Machine-learning estimates for known or invented materials.

[ML-r2SCAN+rVV10 shifted to the HSE06 gap] B10H24GaCo3 [P-1]: predicted onset energy in excess of the band gap Eg = 0.085 eV
[ML-r2SCAN shifted to the HSE06 gap] TlSmW2O8 [C2/c] (remark: 4f levels left out): predicted onset energy in excess of the band gap Eg = 0.198 eV
[ML-r2SCAN+rVV10 shifted to the HSE06 gap] BaRaSr2Y4S10 [C2/m]: predicted onset energy in excess of the band gap Eg = 0.664 eV
[ML-r2SCAN+rVV10 shifted to the HSE06 gap] Cs3RbLa2Se6 [C2/m]: predicted onset energy in excess of the band gap Eg = 0.217 eV
[ML-r2SCAN shifted to the HSE06 gap] FrNbF6 [P42/mcm]: predicted onset energy in excess of the band gap Eg = 0.091 eV
[ML-r2SCAN+rVV10 shifted to the HSE06 gap] Fr2AgPCl6 [Fm-3m]: predicted onset energy in excess of the band gap Eg = 1.008 eV
[ML-r2SCAN+rVV10 shifted to the HSE06 gap] ZnTeH [C2/m]: predicted onset energy in excess of the band gap Eg = 0.315 eV
[ML-r2SCAN+rVV10 shifted to the HSE06 gap] Cs2LiMgBi2 [Ibam]: predicted onset energy in excess of the band gap Eg = 0.274 eV
[ML-r2SCAN shifted to the HSE06 gap] Mn4Al6O12S [I-43m]: predicted onset energy in excess of the band gap Eg = 0.178 eV
[ML-r2SCAN shifted to the HSE06 gap] Na5Eu4Pb4O16F [I-4]: predicted onset energy in excess of the band gap Eg = 0.104 eV
[ML-r2SCAN shifted to the HSE06 gap] RaPtO3 [P63mc]: predicted onset energy in excess of the band gap Eg = 0.355 eV
[ML-r2SCAN shifted to the HSE06 gap] TiTeO4 [Pnna]: predicted onset energy in excess of the band gap Eg = 0.162 eV
[ML-r2SCAN+U shifted to the HSE06 gap] KRhFeF6 [Imma]: predicted onset energy in excess of the band gap Eg = 0.369 eV
[ML-r2SCAN shifted to the HSE06 gap] Mg4NbCdCu3S9 [P-43m]: predicted onset energy in excess of the band gap Eg = 0.139 eV
[ML-r2SCAN+rVV10 shifted to the HSE06 gap] CsLi2Br2Cl [P4/n]: predicted onset energy in excess of the band gap Eg = 0.126 eV
[ML-r2SCAN shifted to the HSE06 gap] K4Li8B4SbAs7 [I4/mmm]: predicted onset energy in excess of the band gap Eg = 0.419 eV